Approximate values from a learned model for known or invented materials

We ran ML-r2SCAN+rVV10 on amorphous Ni69Hf31 oxide (remark: a learned potential made the glass) and found that its tensile modulus is 122 GPa.